Surrogate-model predictions

ML-estimated HSE06 predicts that the complex formed by the H interstitial and substitutional Na on the Hf site in monoclinic hafnium dioxide has a complex binding energy for (Na$_\text{Hf}$–H$_\text{i}$)$^{0}$ formed from Na$_\text{Hf}^{-}$ + H$_\text{i}^{+}$ (positive = bound) of 0.87 eV.
ML-HSE06 predicts that the complex formed by the Na interstitial and substitutional Mg on the Si site in alpha-quartz silicon dioxide has a complex binding energy for (Mg$_\text{Si}$–Na$_\text{i}$)$^{2+}$ formed from Mg$_\text{Si}^{+}$ + Na$_\text{i}^{+}$ (positive = bound) of 0.1 eV.
ML-estimated HSE06 predicts that the complex formed by substitutional Li on the Si site and substitutional F on the O site in zircon (ZrSiO$_4$) has a complex binding energy for (F$_\text{O}$–Li$_\text{Si}$)$^{-}$ formed from F$_\text{O}^{+}$ + Li$_\text{Si}^{2-}$ (positive = bound) of 2.11 eV.
estimated HSE06 predicts that the complex formed by the Be interstitial and substitutional Mg in diamond cubic silicon has a complex binding energy for (Mg$_\text{Si}$–Be$_\text{i}$)$^{0}$ formed from Mg$_\text{Si}^{2-}$ + Be$_\text{i}^{2+}$ (positive = bound) of 2.43 eV.